Machine-learning estimates, not calculations

ML-r2SCAN+rVV10 run on TmMg(100) [Pm3̄m] deposited on RuSi(100) [P2₁3] (remark: this method failed a lab check: work of separation) finished: work of separation per unit area = 3.7 J/m²